GdBrF2 in #63 was studied in ML-r2SCAN, where its hole DOS effective mass equals 3.23 mₑ.
Na2CdGeSe4 in #121 was studied in ML-r2SCAN, where its hole DOS effective mass equals 1.62 mₑ.
RbNi2F5 in #71 was studied in ML-r2SCAN, where its hole DOS effective mass equals 14.1 mₑ.
IrSiO4 in P63 was studied in ML-r2SCAN, where its hole DOS effective mass equals 8.7 mₑ.
Within ML-r2SCAN, LiBiNiF6 in #163 is found to have a hole DOS effective mass of 2.29 mₑ.
Within ML-r2SCAN, HoTa3O9 in #11 is found to have a hole DOS effective mass of 6.9 mₑ.
Within ML-r²SCAN+rVV10, YAuS2 in #166 is found to have a hole DOS effective mass of 1.47 mₑ.
Within ML-r²SCAN+rVV10, Cs2Re2S5 in #167 is found to have a hole DOS effective mass of 3.67 mₑ.
Cs3TaO3(O2) in #62 was studied in ML-r²SCAN+rVV10, where its hole DOS effective mass equals 15.1 mₑ.
Within ML-r²SCAN+U, Mg3Sn5O4(YO3)4 in P1 is found to have a hole DOS effective mass of 3.55 mₑ.
Within ML-r²SCAN+U, U2CoRh2S2O14 in #2 is found to have a hole DOS effective mass of 9.4 mₑ.
TbSb3S6 in #11 was studied in ML-r²SCAN+rVV10, where its hole DOS effective mass equals 1.50 mₑ.
Within ML-r²SCAN+U, SrV5Ni2O15 in #1 is found to have a hole DOS effective mass of 9.8 mₑ.
Ca4TlIn3F20 in #14 was studied in ML-r²SCAN+U, where its hole DOS effective mass equals 16.7 mₑ.
Pb4SrCl10 in I4/m was studied in ML-r²SCAN+rVV10, where its hole DOS effective mass equals 5.3 mₑ.
Within ML-r²SCAN+rVV10, Sc3BSe6 in #157 is found to have a hole DOS effective mass of 1.32 mₑ.
SnTiF5 in #14 was studied in ML-r²SCAN+U, where its hole DOS effective mass equals 10.7 mₑ.
Mn(NH3)4(NO2)2 in #12 was studied in ML-r²SCAN+U+rVV10, where its hole DOS effective mass equals 10.7 mₑ.
Tl3AlO3 in #11 was studied in ML-r²SCAN+rVV10, where its hole DOS effective mass equals 1.90 mₑ.
Cs3AlTlH9 in #19 was studied in ML-r2SCAN, where its hole DOS effective mass equals 4.3 mₑ.
Within ML-r²SCAN+rVV10, NaBaBS3 in #12 is found to have a hole DOS effective mass of 2.44 mₑ.
Within ML-r²SCAN+rVV10, Rb2Sr3I8 in #12 is found to have a hole DOS effective mass of 5.8 mₑ.
Within ML-r2SCAN, KCrUO6(NO3) in #14 is found to have a hole DOS effective mass of 9.9 mₑ.
AgInZrSe4 in #82 was studied in ML-r²SCAN+rVV10, where its hole DOS effective mass equals 5.5 mₑ.